| Crystal | Symmetry | Method | Result |
|---|---|---|---|
| monoclinic CuHfSnO5 | No. 14 | ML-r²SCAN | r2SCAN gap without the coupling 1.54 eV |
| tetragonal TiCuP2 | No. 129 | ML-r²SCAN | mean phonon frequency 242 cm-1 |
| tetragonal Ba2MgZnBi4 | No. 119 | ML-r²SCAN+rVV10 | reflectance (dip in reflectance) 26.3 % |
| cubic trirubidium antimonide | No. 225 | ML-r²SCAN with spin–orbit coupling | valence spin splitting coefficient α 0.0000 eV Å |
| trigonal YMgNpO6 | No. 163 | ML-r²SCAN | hole mass (along c) 2.45 m_e |
| monoclinic Ca2MnMoO5 | No. 4 | ML-r²SCAN+U | Debye temperature of the mean phonon frequency 606 K |
| orthorhombic WNbNiGa | No. 47 | ML-r²SCAN | interband ε2 (2 eV) 23.4 |
| rhombohedral rubidium beryllium fluoroborate | No. 155 | ML-r²SCAN | largest longitudinal e 0.00 C/m² |
| monoclinic chromium(IV) fluoride | No. 15 | ML-r²SCAN+U+rVV10 shifted to the HSE06 gap | refractive index at 589 nm (along c) 1.74 |
| orthorhombic Zr5Rh2 | No. 72 | ML-r²SCAN | interband ε2 (1 eV) 44.4 |
| monoclinic K2Sn2Bi2SeS7 | No. 14 | ML-r²SCAN+rVV10 and r²SCAN | total infrared intensity 5580 km/mol |
| orthorhombic BaPt3Mg5 | No. 63 | ML-r²SCAN | mean interband ε2 from 800 to 2500 nm 43.0 |